Within ML-HSE06, Rb12U3TaF32 (I4/mmm) is found to have a predicted band gap of 2.41 eV.

an a-Hf0.7P0.3O2.15/4H-SiC stack was studied in ML-r2SCAN with hybrid band edges (remark: a learned potential made the glass; this method failed a lab check), where its electron barrier equals 1.81 eV.

Within ML-r²SCAN, CdZnTe2(110) contacted by LaPd5 is found to have an interface energy of -0.16 J/m².

Ga2GeSe4 (Cccm) was studied in ML-r2SCAN and r2SCAN+rVV10, where its electronic permittivity equals 10.4.

Within ML-HSE06 with spin–orbit coupling, an Al0.6875Ga0.3125N/Mg0.3125Zn0.6875O heterostructure, coherently strained to (10−10)-oriented GaN (remark: this method failed a lab check) is found to have an electron barrier from the first layer into the second of -0.69 eV.

The (10-13) surface plane of dicalcium nitride hydride (Ca2NH) (P3m1) was studied in ML-r²SCAN, where its surface energy equals 0.75 J/m2.

Sb and Si on each other's sites in La4SiSb2Se (P2/m) (charge: 0) was studied in ML-r2SCAN+rVV10, where its energy to exchange two nearby atoms equals -0.08 eV.

As86Ga5Ge9 glass was studied in ML-r2SCAN+D3 (remark: a learned potential made the glass), where its predicted gap without tail states equals 1.41 eV.